All values below are estimates from a machine-learned model of what the named method would give, not calculations or measurements. Some random noise has been added.

This section concerns an interstitial Ag atom at an interface site in the Sr5Ge3/Si(110) stack (remark: an idealized interface), whose dopant segregation energy in ML-predicted r2SCAN is -2.87 eV.
The interfacial segregation energy obtained with ML-predicted r2SCAN for an interstitial Hf atom at the plane of contact between ScNiSi and Si(001) (remark: an idealized interface) is about -2.1 eV.
The short answer is that the ML-predicted HSE06 complex binding energy (sum of the two neutral formation energies minus that of the neutral pair) for orthorhombic Si2N2O containing Y occupying one Si site and In at a site normally held by N as nearest neighbours is 3.7 eV.
For the neutral complex binding energy of the nearest-neighbour configuration of the As vacancy and the Se-on-As substitution in zinc-blende AlAs, ML-predicted HSE06 yields about 0.48 eV.
For the pair binding strength (energy by which the neutral pair lies below its separate neutral constituents) for the nearest-neighbour configuration of Mo on the Ti sublattice and one H atom in place of a host O atom in TiO2 (P42/mnm), the ML-predicted HSE06 value is 0.1 eV.
[ML-predicted HSE06] The defect-pair binding energy for zinc-blende AlAs with the Re_Al substitutional defect sitting right next to substitutional C on the As site (remark: all defects neutral) is 1.0 eV.
Next is the Cd(0001)/LiNbO3(11-20) (lithium niobate structure) junction incorporating 3/4 ML of S (remark: this method failed a lab check: a work of adhesion's change between two substrates), where ML-predicted r2SCAN+rVV10 puts the work of adhesion (energy per area to part the interface into relaxed surfaces, leaving the impurity where the energy is lower) at 0.3 J/m2.
Modelling Au(001) deposited over 6.4 atoms/nm² of C on LiTaO3(10-10) (lithium niobate structure) (remark: not checked against measurements) with ML-predicted r2SCAN, one finds that the relaxed interfacial work of separation is 0.11 J/m².
In the ML-predicted r2SCAN description of the Pb(111)/CrB-type NbB(010) interface with 1.0e15 atoms/cm² of C (remark: not checked against measurements), the relaxed adhesion energy (work per area to split the interface, minimized over which surface keeps the impurity) is about 0.39 J/m².
Evaluating the pair stabilization energy (energy saved by combining two neutral defects into a neutral complex) for a pair of adjacent defects in monolayer MoS2 comprising an extra F atom on the monolayer and one W atom in place of a host Mo atom with ML-predicted HSE06 gives 1.48 eV.
Our ML-predicted r2SCAN estimate of the film-substrate work of separation (including relaxation, with the impurity remaining on the surface where it is more stable) for the Sn(100)/Nb2O5(111) (B-type pentoxide structure) boundary decorated with 6.9 atoms of Cl per square nanometre (remark: not checked against measurements) is 0.7 J/m2.
In the case of one Cu atom in an interstitial position directly beside the Na_i defect in ZnSe (F-43m), the neutral complex binding energy from ML-predicted HSE06 is about 0.68 eV.
With exchange and correlation described by ML-predicted HSE06, the interstitial trapping energy for the defect in germanium made by adding the Ti_i defect to the vacancy-dopant cluster N4V (remark: all defects neutral) is 2.9 eV.
Estimated neutral-state binding energy for an extra Ag atom between lattice sites with the Si-on-O substitution as its nearest neighbour in SrTiO3 (I4/mcm) (ML-predicted HSE06): about 2.69 eV.
Density functional theory with ML-predicted r2SCAN puts the bulk-to-interface transfer energy (dopant energy at the best interface site minus that in the semiconductor) for a single Hf interstitial at the interface that Ge(001) forms with Er3Si5 (remark: an idealized interface) at -2.3 eV.
